A machine-learned model estimated all of the following values to approximate the stated functional; they are not calculations or measurements. Some random noise has been added.

As for a Mn–vacancy defect pair (MnZn–VZn) in zinc-blende ZnTe, the binding energy for neutral pair from neutral constituents (isolated defects minus complex) with ML-DFT-HSE06 comes out at 1.7 eV.
Property: complex binding energy (neutral pair from neutral constituents, > 0 is attractive); system: the Zn–Pd complex (Zn<sub>i</sub>–Pd<sub>i</sub>) in ceria (CeO<sub>2</sub>); ML-DFT-HSE06 value: about 1.1 eV.
The ML-DFT-HSE06 data give the pair stabilization energy (energy saved by combining two neutral defects into a neutral complex) for one Fe atom in place of a host Mo atom paired with one Pt atom adsorbed on the sheet at nearest-neighbour distance in ML MoS2 as 2.4 eV.
In this work, the pairing energy (neutral pair from neutral constituents, energy cost of separating the pair) for a C substitutional on O paired with an O-site vacancy in rock-salt MgO at the ML-DFT-HSE06 level is about 2.1 eV.
Using ML-DFT-HSE06, we find that the binding energy (positive if they attract) (between neutral defects) for the iron–iron complex (Fe_Ga–Fe_i) in monoclinic gallia is 1.0 eV.
Result for Be on Si's site next to interstitial Ni in ZrSiO4 (I41/amd), ML-DFT-HSE06 level, binding energy Eb (neutral defects, energy cost of separating the pair): 6.74 eV.
For the E_bind for neutral pair from neutral constituents (energy cost of separating the pair) for a complex of interstitial O and Sr-site Ga in tetragonal SrTiO3, the ML-DFT-HSE06 value is about 4.2 eV.
Turning to an Y_Sc-Ti_i pair in cubic scandium sesquioxide (Ia-3, No. 206), the ML-DFT-HSE06 pairing energy for neutral pair from neutral constituents (isolated defects minus complex) amounts to 0.7 eV.
Within the ML-DFT-HSE06 approximation, the E_bind for neutral pair from neutral constituents (> 0 is attractive) for a hafnium interstitial paired with a substitutional nitrogen impurity at the selenium site in 2H-WSe2 (P6_3/mmc, no. 194) takes the value 3.09 eV.
The E_b (positive = bound) for neutral pair from neutral constituents for scandium-site vanadium complexed with oxygen-site chlorine in cubic Sc₂O₃, according to ML-DFT-HSE06, is 0.0 eV.
The table lists the ML-DFT-HSE06 E_b (neutral pair from neutral constituents, positive means attraction) for the N_O–P_O pair in rhombohedral lanthanum aluminate as about 1.3 eV.
